A fitted model's guesses (not first-principles results):

[ML-DFT (r2SCAN)] Fe₃LiC (R3̄m), Li/Fe site exchange, charge: 0: formation energy of a close antisite pair = 1.0 eV